ML estimates for real and hypothetical materials:

We ran ML-r2SCAN on ScAl2N3 (No. 2) and found that its high-frequency relative permittivity is 5.36.
When amorphous Si46Al34Zr20 oxide is calculated with ML-r2SCAN with HSE06's shift (remark: a learned potential made the glass; this method failed a lab check), the predicted Tauc band gap is 5.72 eV.
We ran ML-r2SCAN+rVV10 on amorphous Si80Ga20 oxynitride with 21% N (remark: a learned potential made the glass) and found that its energy of formation from the elements is -2.34 eV/atom.
We ran ML-r2SCAN on the (201) surface of Zr4RhAg (Cmmm) and found that its work function is 3.84 eV.